Output of a DFT surrogate.

Ba9Mg7TiNi2Ir [R-3]; ML-r²SCAN; rms band velocity at the Fermi level: 2.32 ×10⁵ m/s